Neural-network predictions for known or invented materials

Calculations on a hydrogen interstitial defect in In2AlSb3 (indium aluminum antimonide) [Cmc21] with an ML model of the study of a defect (r2SCAN+rVV10, against HSE06's band edges) (remark: further charges may be stable) yield a defect formation enthalpy at mid-gap EF under the growth conditions most favourable to the defect of 1.7 eV.
Calculations on amorphous SiO2/HfO2 with an oxide layer of 75% Mo and 25% Po with ML-r2SCAN (remark: a learned potential made the glass; this method failed a lab check; the HfO2 is largely crystalline) yield a ΔVT of -0.63 V.
Calculations on glassy Si0.8Sc0.2OxNy (N/(N+O) = 0.09) with an ML model of a learned potential yield a mass density of 2.5 g/cc.
Calculations on the hexagonal Hf(10-10)/cubic GeTe(111) interface with ML-r2SCAN+rVV10 (remark: this method failed a lab check) yield a work of separation of 2.8 J m⁻².
Calculations on the (001) surface of CaMgBe4P4 [P2/m] with ML-r2SCAN+rVV10 yield an ionization potential (IP) of 4.2 eV.
With ML-DD-RSH-CAM, we obtain for nitrogen replacing oxygen in CuInW2O8 (copper indium tungsten oxide) [C2/c] (remark: further charges may be stable) a charge-state transition level (0/−1) referenced to the VBM of 1.4 eV.
Calculations on amorphous Hf30Ta26B23W21 oxide with ML-r2SCAN+rVV10 (remark: a learned potential made the glass) yield a mass density of 6.4 g/cc.
Calculations on Zr2TiN3 (zirconium titanium nitride) [Immm] with ML-r2SCAN yield a plasma frequency of 7.0 eV.
Calculations on PtGa2SiS6 [P21/c] (T/K = 300) with ML-r2SCAN+rVV10 yield a kL (no isotope scattering) of 7 W/m-K.
Calculations on Y3SiC [Pm-3m] with ML-r2SCAN yield a ΔEf of -0.6 eV/atom.
Calculations on amorphous S90Ta10 oxynitride with 40% N with an ML model of a learned potential yield a mass density of 3.6 g/cc.
Calculations on GaP0.375Sb0.625/GaAs0.1875Sb0.8125 on In0.375Al0.625As(001) with ML-HSE06+SOC (remark: this method failed a lab check) yield a valence band lineup (GaP0.375Sb0.625 measured from GaAs0.1875Sb0.8125) of -0.3 eV.